Surrogate-model predictions

Compound; Theory; Remark; W_sep [J m-2]
Pm-3m RuAl(110) on Cmcm CaPtO3(110); surrogate r2SCAN+rVV10; this method failed a lab check: work of separation; 3.79
rhombohedral Bi₄Se₃ (0001)/hexagonal LaZn₅ (0001) interface; surrogate r2SCAN+rVV10; -; 1.29
hexagonal ZrB₂ (101̄1)/body-centered cubic Mo (111) interface; surrogate r2SCAN+rVV10; -; 3.86
NiAs-type RhTe (101̄0)/tetragonal YSi₂ (001) interface; surrogate r2SCAN+rVV10; -; 1.64